Formula	Method	Remark	Work of separation [J/m²]
ZrGe2(010) on Si2N2O(110), fit 2	ML-r2SCAN+rVV10	this method failed a lab check	2.15
BaMg2Sb2(0001) on ThN(111)	ML-r2SCAN+rVV10	this method failed a lab check	1.80